Properties predicted by machine learning for materials that may not exist (not first-principles results):

* Cd2TeSe (space group I-42d, no. 122), Cd-site Li (Li_Cd), at the allowed chemical potentials that minimize its formation energy: ML-r2SCAN+rVV10 with HSE06 band edges (remark: further charges may be stable) formation energy with Fermi level in mid gap 0.4 eV
* MgMnSc4S8 (space group R3m), S on Mg's site, in the growth that favours it most: ML-r2SCAN+rVV10 with HSE06 band edges (remark: further charges may be stable) formation energy with Fermi level in mid gap 1.4 eV
* Bi2BaO4 (space group C2/m, no. 12), Bi-site Pb (Pb_Bi), at the allowed chemical potentials that minimize its formation energy: ML-r2SCAN+rVV10 with HSE06 band edges (remark: further charges may be stable) formation energy with Fermi level in mid gap 0.4 eV
* Sc4Si2O7S3 (space group I41/amd), S on Si's site, in the growth that favours it most: ML-r2SCAN with HSE06 band edges (remark: further charges may be stable) formation energy with Fermi level in mid gap 4.4 eV
* Pb3GeTe3S (space group R3m, no. 160), S-site Cl (Cl_S), at the allowed chemical potentials that minimize its formation energy: ML-r2SCAN with HSE06 band edges (remark: further charges may be stable) formation energy with Fermi level in mid gap 0.5 eV
* AlGaAs2 (space group P-4m2, no. 115), interstitial H (H_i), at the allowed chemical potentials that minimize its formation energy: ML-r2SCAN with HSE06 band edges (remark: further charges may be stable) formation energy with Fermi level in mid gap 2.1 eV
* BiKSe2 (space group C2/c, no. 15), vacancy on the K sublattice (V_K), at the allowed chemical potentials that minimize its formation energy: ML-r2SCAN with HSE06 band edges (remark: further charges may be stable) formation energy with Fermi level in mid gap 0.3 eV
* Y6Tb4S15 (space group C2/c, no. 15), S-site P (P_S), at the allowed chemical potentials that minimize its formation energy: ML-r2SCAN+rVV10 with HSE06 band edges (remark: further charges may be stable) formation energy with Fermi level in mid gap 1.4 eV
* Al2Ca3Ge3O12 (space group Ia-3d, no. 230), Ge-site B (B_Ge), at the allowed chemical potentials that minimize its formation energy: ML-r2SCAN with HSE06 band edges (remark: further charges may be stable) formation energy with Fermi level in mid gap 1.0 eV
* Si3B3O9N (space group P-6c2, no. 188), vacancy on the N sublattice (V_N), at the allowed chemical potentials that minimize its formation energy: ML-r2SCAN with HSE06 band edges (remark: further charges may be stable) formation energy with Fermi level in mid gap 3.5 eV
* MgAg2SiO4 (space group I-4, no. 82), Si-site Li (Li_Si), at the allowed chemical potentials that minimize its formation energy: ML-r2SCAN with HSE06 band edges (remark: further charges may be stable) formation energy with Fermi level in mid gap 3.1 eV
* HfS3 (hafnium trisulfide) (space group Cmcm, no. 63), S-site F (F_S), at the allowed chemical potentials that minimize its formation energy: ML-r2SCAN+rVV10 with HSE06 band edges (remark: further charges may be stable) formation energy with Fermi level in mid gap 1.4 eV
* Mo2Sr3O9 (space group C2/c, no. 15), vacancy on the O sublattice (V_O), at the allowed chemical potentials that minimize its formation energy: ML-r2SCAN with HSE06 band edges (remark: further charges may be stable) formation energy with Fermi level in mid gap -1.7 eV
* BeZn3S4 (space group I-42m, no. 121), Zn-site Al (Al_Zn), at the allowed chemical potentials that minimize its formation energy: ML-r2SCAN with HSE06 band edges (remark: further charges may be stable) formation energy with Fermi level in mid gap -0.1 eV
* WMoS4 (space group Cmm2), N on S's site, in the growth that favours it most: ML-r2SCAN+rVV10 with HSE06 band edges (remark: further charges may be stable) formation energy with Fermi level in mid gap 1.0 eV
* Bi2(SeO3)3 (bismuth selenite) (space group P21/c, no. 14), Bi-site Sn (Sn_Bi), at the allowed chemical potentials that minimize its formation energy: ML-r2SCAN with HSE06 band edges (remark: further charges may be stable) formation energy with Fermi level in mid gap 1.5 eV
* K2GeN4 (space group Pnma, no. 62), interstitial H (H_i): an ML model of the study of a defect (r2SCAN, against HSE06's band edges) (remark: further charges may be stable) defect's formation energy in mid-gap, under the growth that favours it 1.1 eV
* Ag2GeSeS2 (space group Cmc21, no. 36), vacancy on the Ge sublattice (V_Ge), at the allowed chemical potentials that minimize its formation energy: ML-r2SCAN with HSE06 band edges (remark: further charges may be stable) formation energy with Fermi level in mid gap 1.2 eV
* HfO2 (hafnium dioxide) (space group P21/c, no. 14), interstitial F (F_i): an ML model of the study of a defect (r2SCAN, against HSE06's band edges) (remark: further charges may be stable) defect's formation energy in mid-gap, under the growth that favours it 1.0 eV
* ULi3N3 (space group I4mm, no. 107), vacancy on the N sublattice (V_N), at the allowed chemical potentials that minimize its formation energy: ML-r2SCAN with HSE06 band edges (remark: further charges may be stable) formation energy with Fermi level in mid gap 0.5 eV
* Zn2Si2SbAs3 (space group C2, no. 5), Si-site P (P_Si), at the allowed chemical potentials that minimize its formation energy: ML-r2SCAN with HSE06 band edges (remark: further charges may be stable) formation energy with Fermi level in mid gap 1.6 eV
* SrCaS2 (space group P4/nmm), Sr on Ca's site, in the growth that favours it most: ML-r2SCAN+rVV10 with HSE06 band edges (remark: further charges may be stable) formation energy with Fermi level in mid gap 0.0 eV
* Li2CdGeSe4 (space group Pmn21), Mg on Ge's site, in the growth that favours it most: ML-r2SCAN with HSE06 band edges (remark: further charges may be stable) formation energy with Fermi level in mid gap 1.6 eV
* GeSi (space group F-43m, no. 216), Si-site As (As_Si), at the allowed chemical potentials that minimize its formation energy: ML-r2SCAN with HSE06 band edges (remark: further charges may be stable) formation energy with Fermi level in mid gap 0.6 eV